{"formula": "tetragonal MgPt₆Ga", "sg": "P4/mmm", "xc": "ML-DFT-r2SCAN", "universal anisotropy": 0.3}